Predictions of a model fitted to DFT for real and hypothetical materials (not calculations)

[ML-r2SCAN+rVV10] 1L-GeSe/Rh(111): rigid work of separation = 2.4 J/m2
[ML-DFT-HSE06] Li3Ag23Pd2F48 (space group P3m1): predicted band gap E_g = 0.0 eV